a-SiO₂/a-HfO₂ interface with Ga–Th oxide interlayer (cation ratio 50:50) / ML-r2SCAN (remark: a learned potential made the glass; this method failed a lab check; the HfO2 is largely crystalline) / threshold shift: -0.144 V
a-SiO₂/a-HfO₂ interface with Ca–Ti oxide interlayer (cation ratio 50:50) / ML-r2SCAN (remark: a learned potential made the glass; this method failed a lab check; the HfO2 is largely crystalline) / threshold shift: -0.442 V
a-SiO₂/a-HfO₂ interface with Cs–Te oxide interlayer (cation ratio 50:50) / ML-r2SCAN (remark: a learned potential made the glass; this method failed a lab check; the HfO2 is largely crystalline) / threshold shift: -1.497 V
a-SiO₂/a-HfO₂ interface with Mo–V oxide interlayer (cation ratio 50:50) / ML-r2SCAN (remark: a learned potential made the glass; this method failed a lab check; the HfO2 is largely crystalline) / threshold shift: -0.246 V